These calculated values have been blurred a little, so none is exact.

Result for HfSeS on ZrSSe, approximate r2SCAN+rVV10 with HSE06 band edges level, electron barrier from the lower sheet into the upper: 0.2 eV.
Next is a nitrogen dopant on an oxygen site neighboring an interstitial hydrogen atom in quartz (SiO<sub>2</sub>) (#154) (remark: N_O–H_i(-2) is lower with its parts further apart), where approximate HSE puts the metastable transition level above valence band (-1/-2) at 6.3 eV.
Our approximate r²SCAN estimate of the transition level above valence band (-1/-2) for a boron dopant on a magnesium site neighboring a titanium dopant on a magnesium site in MgO (remark: B_Mg–Ti_Mg(-2) has rearranged away from the named sites; the host may rearrange around B_Mg–Ti_Mg(-2); some electrons of B_Mg–Ti_Mg(-2) may be the host's own; B_Mg–Ti_Mg can rearrange into a lower defect) is about 4.7 eV.
The predicted electron barrier for Mo5Si3 on AlN(10-10) (remark: this method failed its lab check), using approximate r2SCAN with HSE06 band edges, is 2.39 eV.
The predicted electron barrier for Sb(0001)/tetragonal GeO<sub>2</sub>(100) (remark: this method failed a lab check: a barrier's change between two metals on one substrate), using approximate r2SCAN+rVV10 with HSE06 band edges, is about -0.14 eV.
What does approximate r²SCAN give for the transition level above valence band (0/-1) of a chlorine dopant on a sulfur site neighboring a titanium dopant on a molybdenum site in 2H-MoS<sub>2</sub> (#194)? -0.18 eV.
Method: approximate dielectric-dependent hybrid + spin-orbit coupling; property: hole barrier from the first layer into the second; structure: the KTa<sub>0.25</sub>Sb<sub>0.75</sub>O<sub>3</sub>/La<sub>0.5</sub>Bi<sub>0.5</sub>Al<sub>0.25</sub>Lu<sub>0.75</sub>O<sub>3</sub> interface, pseudomorphic on KTa<sub>0.25</sub>Sb<sub>0.75</sub>O<sub>3</sub>(001); value: -1.66 eV.
